Output of a DFT surrogate for possibly hypothetical materials

ML-DFT-r2SCAN run on RbNdMg3Ta2Si4O19 (P-1) finished: elastic shear modulus = 44.0 GPa
ML-DFT-r2SCAN run on Gd₈Sn₅Ge (I4̄) finished: elastic shear modulus = 35.2 GPa
ML-DFT-r2SCAN run on Y₃Cu₁₁ (Immm) finished: elastic shear modulus = 36.0 GPa
ML-DFT-r2SCAN run on Pd₈Au₂Ge (C2/m) finished: elastic shear modulus = 39.8 GPa